Surrogate-model predictions

ML-estimated r²SCAN+rVV10 gives the α-Al(100)/orthorhombic BiInO3(100) interface (remark: this method failed a lab check: work of separation) a W_sep of 2.1 J/m^2.
ML-estimated r²SCAN+rVV10 predicts that the NbB(111)/Be(0001) interface (remark: this method has passed no lab check, and failed one on pairs that react) has a W_sep of 3.7 J/m^2.
ML-estimated r²SCAN+rVV10 gives I4/mcm Pt3Ge(101) on P6/mmm HfB2(0001) a W_sep of 5.7 J/m^2.
ML-estimated r²SCAN+rVV10 gives the cubic Laves phase LuIr2(100)/half-Heusler NbFeSb(100) interface (remark: this method failed a lab check: work of separation) a W_sep of 3.4 J/m^2.
ML-estimated r²SCAN+rVV10 gives the trigonal PtSe2(0001)/bct In(110) interface a W_sep of 0.6 J/m^2.
ML-estimated r²SCAN+rVV10 predicts that the TiAl3-type NbGa3(001)/hexagonal NbN(10-10) interface has a W_sep of 2 J/m^2.
ML-estimated r²SCAN+rVV10 predicts that the trigonal Rb2PtC2(10-10)/cubic NaCl(110) interface has a W_sep of 0.4 J/m^2.
ML-estimated r²SCAN+rVV10 predicts that P21/c MoO2(100) on P-3m1 Ba3MgNb2O9(0001) (remark: this method failed a lab check: work of separation) has a W_sep of 1.4 J/m^2.
ML-estimated r²SCAN+rVV10 predicts that Pm-3m PrCd(100) on R-3m PtTe(0001) has a W_sep of 1.9 J/m^2.
ML-estimated r²SCAN+rVV10 gives the monoclinic SrAl4O7(001)/chalcopyrite CuInTe2(110) interface a W_sep of 0.5 J/m^2.
ML-estimated r²SCAN+rVV10 predicts that P63/mmc ScTe(10-10) on Fddd TiSi2(001) has a W_sep of 1.1 J/m^2.
ML-estimated r²SCAN+rVV10 gives the cubic LuMg(110)/α-Ta(110) interface a W_sep of 3.1 J/m^2.